# Predictions of a model fitted to DFT for possibly hypothetical materials

CaClFeO$_2$ (No. 12), T/K = 300 by ML-r2SCAN+U → isotopically pure lattice thermal conductivity 5 W/(m K)
ZnAl2GeP4 (Pmn21), temperature: 300 by ML-r²SCAN → mean lattice thermal conductivity with one isotope of each element at 300 K by the Boltzmann equation in r2SCAN 37 W/(m K)
AlNO$_4$ (No. 206), T/K = 300 by ML-r2SCAN+U → isotopically pure lattice thermal conductivity 1.9 W/(m K)
F$_{16}$Li$_4$NpPuU$_2$ (No. 143), T/K = 300 by ML-r2SCAN+U → isotopically pure lattice thermal conductivity 1.8 W/(m K)
MgNa$_2$O$_2$ (No. 72) by ML-r2SCAN+rVV10 → mean lattice thermal conductivity with one isotope of each element at 300 K by the Boltzmann equation in r2SCAN 5 W/(m K)
BaFIPbTe (No. 129), T/K = 300 by ML-r²SCAN → isotopically pure lattice thermal conductivity 1.1 W/(m K)
CrNiO$_4$ (No. 63), T/K = 300 by ML-r²SCAN → isotopically pure lattice thermal conductivity 13 W/(m K)
InLiO$_2$ (No. 12), T/K = 300 by ML-r2SCAN+U → isotopically pure lattice thermal conductivity 5 W/(m K)
YOBr (Pmmn), at 300 K by ML-r2SCAN+rVV10 → isotopically pure lattice thermal conductivity 5 W/(m K)
SrPbSe2 (Pmc21) by ML-r2SCAN+rVV10 → mean lattice thermal conductivity with one isotope of each element at 300 K by the Boltzmann equation in r2SCAN 1.4 W/(m K)
BaLa$_2$Te$_4$ (No. 62), T/K = 300 by ML-r2SCAN+rVV10 → isotopically pure lattice thermal conductivity 1.1 W/(m K)
Cs$_3$FePSb (No. 40), temperature: 300 by ML-r²SCAN → mean lattice thermal conductivity with one isotope of each element at 300 K by the Boltzmann equation in r2SCAN 0.4 W/(m K)
K18Al7Sb3P10 (Cmc21) by ML-r2SCAN+rVV10 → mean lattice thermal conductivity with one isotope of each element at 300 K by the Boltzmann equation in r2SCAN 0.9 W/(m K)
LiS$_3$SrY (No. 6), T/K = 300 by ML-r²SCAN → isotopically pure lattice thermal conductivity 3 W/(m K)
AsCu3S3 (R-3), at 300 K by ML-r²SCAN → isotopically pure lattice thermal conductivity 1.0 W/(m K)
BaBi$_2$O$_{11}$S$_2$Zn (No. 15), T/K = 300 by ML-r²SCAN → isotopically pure lattice thermal conductivity 1.0 W/(m K)
Ca$_2$O$_{16}$Zr$_7$ (No. 148) by ML-r²SCAN → mean lattice thermal conductivity with one isotope of each element at 300 K by the Boltzmann equation in r2SCAN 5 W/(m K)
Al$_{18}$B$_2$O$_{24}$Si (No. 143), T/K = 300 by ML-r²SCAN → isotopically pure lattice thermal conductivity 23 W/(m K)
BaMg$_2$Se$_4$Zn (No. 63), T/K = 300 by ML-r2SCAN+rVV10 → isotopically pure lattice thermal conductivity 1.4 W/(m K)
BeBiCe$_2$Li$_3$O$_4$Se$_4$ (No. 148), temperature: 300 by ML-r²SCAN → mean lattice thermal conductivity with one isotope of each element at 300 K by the Boltzmann equation in r2SCAN 2.5 W/(m K)
ordered CsZnCuSiSe$_{0.5}$S$_{3.5}$ (No. 142), T/K = 300 by ML-r²SCAN → isotopically pure lattice thermal conductivity 0.7 W/(m K)
AlBCu$_2$S$_4$ (No. 82), T/K = 300 by ML-r2SCAN+rVV10 → isotopically pure lattice thermal conductivity 7 W/(m K)
Mg$_9$SSe$_6$Te$_2$ (No. 9), T/K = 300 by ML-r2SCAN+rVV10 → isotopically pure lattice thermal conductivity 8 W/(m K)
scheelite-type DyNaO$_8$W$_2$ (No. 82), T/K = 300 by ML-r²SCAN → isotopically pure lattice thermal conductivity 2.5 W/(m K)